amorphous Si0.59Ti0.41ON0.67 was studied in an ML model of a learned potential, where its dens. equals 3.28 g/cm^3.